# A fitted model's guesses for real and hypothetical materials

We ran ML-r2SCAN+D4 on the (11-4) surface of VSe2I2 (P-1) and found that its surface energy is 0.16 J/m².